| Formula | Space group | Case | Functional | Work function [eV] |
|---|---|---|---|---|
| Ag<sub>2</sub>Au<sub>4</sub>Zn<sub>9</sub> | P-3m1, no. 164 | (0001) facet | ML-r2SCAN | 4.36 |
| La2CuSn2 | C2/m | (20-1) surface | ML-r2SCAN | 2.75 |
| Nb<sub>2</sub>CoB<sub>2</sub> | Immm, no. 71 | (001) facet | ML-r2SCAN | 3.80 |
| BiCu3S4 | I-42m | (101) surface | ML-r2SCAN | 5.20 |
| Ba4Mg3Al | P4/mmm | (101) surface | ML-r2SCAN+rVV10 | 2.55 |
| Gd<sub>6</sub>Y<sub>2</sub>SiNiTe<sub>3</sub> | R-3m, no. 166 | (10-17) facet | ML-r2SCAN+rVV10 | 3.22 |
| La4Co2Ga5 | C2/m | (100) surface | ML-r2SCAN | 2.87 |
| Mn | Fm-3m, no. 225 | (100) facet | ML-r2SCAN+rVV10 | 3.90 |